These calculated values have been blurred a little, so none is exact

monoclinic HfO2 (P21/c), Si_Hf-F_i complex by approximate HSE06 (remark: the host may rearrange around Si_Hf–F_i(0); Si_Hf–F_i can rearrange into a lower defect; the host may rearrange around F_i(0); F_i can rearrange into a lower defect) -> E_B (neutral) 0.46 eV